Compound	Method	Remark	Vt shift [V]
a-SiO2/a-HfO2 heterostructure with a ternary oxide interlayer of 75 cation% Pm and 25 cation% Th	ML-r2SCAN	a learned potential made the glass; this method failed a lab check; the HfO2 is largely crystalline	-0.50
a-SiO2/a-HfO2 heterostructure with a ternary oxide interlayer of 75 cation% Pr and 25 cation% Y	ML-r2SCAN	a learned potential made the glass; this method failed a lab check; the HfO2 is largely crystalline	-0.57
amorphous SiO2/HfO2 with an oxide layer of 75% V and 25% Tb	ML-r2SCAN	a learned potential made the glass; this method failed a lab check; the HfO2 is largely crystalline	-0.22
amorphous SiO2/HfO2 with an oxide layer of 50% Bi and 50% Ge	ML-r2SCAN	a learned potential made the glass; this method failed a lab check; the HfO2 is largely crystalline	-0.49
a-SiO2/a-HfO2 heterostructure with a ternary oxide interlayer of 75 cation% Be and 25 cation% In	ML-r2SCAN	a learned potential made the glass; this method failed a lab check; the HfO2 is largely crystalline	0.06
a-SiO2/a-HfO2 heterostructure with a ternary oxide interlayer of 50 cation% Sr and 50 cation% Zr	ML-r2SCAN	a learned potential made the glass; this method failed a lab check; the HfO2 is largely crystalline	-0.69
amorphous SiO2/HfO2 with an oxide layer of 50% Sn and 50% Ti	ML-r2SCAN	a learned potential made the glass; this method failed a lab check; the HfO2 is largely crystalline	-0.12
a-SiO2/a-HfO2 heterostructure with a ternary oxide interlayer of 75 cation% Ti and 25 cation% Ca	ML-r2SCAN	a learned potential made the glass; this method failed a lab check; the HfO2 is largely crystalline	-0.27
a-SiO2/a-HfO2 heterostructure with a ternary oxide interlayer of 75 cation% Ce and 25 cation% Tm	ML-r2SCAN	a learned potential made the glass; this method failed a lab check; the HfO2 is largely crystalline	-0.43
a-SiO2/a-HfO2 heterostructure with a ternary oxide interlayer of 75 cation% C and 25 cation% Dy	ML-r2SCAN	a learned potential made the glass; this method failed a lab check; the HfO2 is largely crystalline	-0.50
a-SiO2/a-HfO2 heterostructure with a ternary oxide interlayer of 50 cation% Ga and 50 cation% Ge	ML-r2SCAN	a learned potential made the glass; this method failed a lab check; the HfO2 is largely crystalline	0.07
a-SiO2/a-HfO2 heterostructure with a ternary oxide interlayer of 75 cation% W and 25 cation% Dy	ML-r2SCAN	a learned potential made the glass; this method failed a lab check; the HfO2 is largely crystalline	-0.20
a-SiO2/a-HfO2 heterostructure with a ternary oxide interlayer of 50 cation% Ga and 50 cation% Th	ML-r2SCAN	a learned potential made the glass; this method failed a lab check; the HfO2 is largely crystalline	-0.14
a-SiO2/a-HfO2 heterostructure with a ternary oxide interlayer of 50 cation% Ce and 50 cation% Ge	ML-r2SCAN	a learned potential made the glass; this method failed a lab check; the HfO2 is largely crystalline	-0.40
amorphous SiO2–HfO2 dielectric stack incorporating an interlayer of bismuth oxide	ML-r2SCAN	a learned potential made the glass; this method failed a lab check; the HfO2 is largely crystalline	-0.72
a-SiO2/a-HfO2 heterostructure with a ternary oxide interlayer of 75 cation% Mo and 25 cation% P	ML-r2SCAN	a learned potential made the glass; this method failed a lab check; the HfO2 is largely crystalline	-0.29
a-SiO2/a-HfO2 heterostructure with a ternary oxide interlayer of 75 cation% Dy and 25 cation% Ra	ML-r2SCAN	a learned potential made the glass; this method failed a lab check; the HfO2 is largely crystalline	-0.60
amorphous SiO2/HfO2 with an oxide layer of 75% Nb and 25% Sn	ML-r2SCAN	a learned potential made the glass; this method failed a lab check; the HfO2 is largely crystalline	-0.22
a-SiO2/a-HfO2 heterostructure with a ternary oxide interlayer of 75 cation% Sn and 25 cation% B	ML-r2SCAN	a learned potential made the glass; this method failed a lab check; the HfO2 is largely crystalline	-0.04
a-SiO2/a-HfO2 heterostructure with a ternary oxide interlayer of 50 cation% Y and 50 cation% Yb	ML-r2SCAN	a learned potential made the glass; this method failed a lab check; the HfO2 is largely crystalline	-0.33
amorphous SiO2/HfO2 with an oxide layer of 75% Li and 25% Mg	ML-r2SCAN	a learned potential made the glass; this method failed a lab check; the HfO2 is largely crystalline	-0.75
a-SiO2/a-HfO2 heterostructure with a ternary oxide interlayer of 50 cation% B and 50 cation% Yb	ML-r2SCAN	a learned potential made the glass; this method failed a lab check; the HfO2 is largely crystalline	-0.20
a-SiO2/a-HfO2 heterostructure with a ternary oxide interlayer of 75 cation% B and 25 cation% W	ML-r2SCAN	a learned potential made the glass; this method failed a lab check; the HfO2 is largely crystalline	-0.20
amorphous SiO2/HfO2 with an oxide layer of 75% Lu and 25% Mg	ML-r2SCAN	a learned potential made the glass; this method failed a lab check; the HfO2 is largely crystalline	-0.26